At the ML-r²SCAN with HSE06 band edges level, Pt5Ga3 deposited on H-terminated diamond (111) (remark: this method failed a lab check) shows an electron injection barrier of 4.75 eV.